Surrogate-model predictions

At the estimated HSE06 level, C on Hf's site next to Lu on Hf's site in HfO2 in Pca21 (remark: shallow levels aren't counted) shows a (−/3−) level relative to the valence band maximum of 4.47 eV.
According to surrogate HSE06, B on Zr's site next to In on Zr's site in monoclinic ZrO2 in P21/c has an association energy (energy released on pairing) for Fermi level at the host's own trapped hole's level of 0.83 eV.
According to surrogate HSE06, Be on Al's site next to interstitial Al in alpha-Al2O3 in R-3c has an association energy (energy released on pairing) for (Be_Al–Al_i)^{-} formed from Be_Al^{-} + Al_i^{0} of 1.64 eV.
At the estimated HSE06 level, the Be-Cr pair (Be_i–Cr_i) in diamond cubic elemental silicon in Fd-3m shows an association energy (energy released on pairing) for (Be_i–Cr_i)^{2+} formed from Be_i^{+} + Cr_i^{+} of 0.39 eV.
At the ML-HSE06 level, the Si-Cu pair (Si_Hf–Cu_i) in hafnium zirconate in Pc (an ordered alloy) (remark: shallow levels aren't counted) shows a (3+/2+) level relative to the valence band maximum of 0.68 eV.
According to surrogate HSE06, the Sc-O pair (Sc_C–O_i) in 4H-carborundum in P6_3mc has an association energy (energy released on pairing) for (Sc_C–O_i)^{2+} formed from Sc_C^{2+} + O_i^{0} of 1.95 eV.
According to ML-estimated HSE06, the Be-Mg pair (Be_In–Mg_In) in bixbyite diindium trioxide has an association energy (energy released on pairing) for (Be_In–Mg_In)^{-} formed from Be_In^{0} + Mg_In^{-} of 0.21 eV.
At the estimated HSE06 level, the Sn-N pair (Sn_Ga–N_i) in hexagonal gallium mononitride (remark: shallow levels aren't counted) shows a (+/0) level relative to the valence band maximum of 1.79 eV.
At the ML-HSE06 level, the Cu-vacancy pair (Cu_Hf–V_O) in hafnium(IV) silicate in I4_1/amd shows an association energy (energy released on pairing) for (Cu_Hf–V_O)^{0} formed from Cu_Hf^{2-} + V_O^{2+} of 2.7 eV.
At the estimated HSE06 level, Ca on Si's site next to a vacancy of N in beta-Si3N4 in P63/m shows an association energy (energy released on pairing) for (Ca_Si–V_N)^{3-} formed from Ca_Si^{2-} + V_N^{-} of 0.6 eV.
According to ML-HSE06, the Se-Li pair (Se_As–Li_i) in zinc-blende gallium monoarsenide has an association energy (energy released on pairing) for Fermi level at the conduction band minimum of -0.12 eV.
According to surrogate HSE06, the C-Mn pair (C_Al–Mn_i) in wurtzite aluminium nitride has an association energy (energy released on pairing) for (C_Al–Mn_i)^{3+} formed from C_Al^{+} + Mn_i^{2+} of 0.65 eV.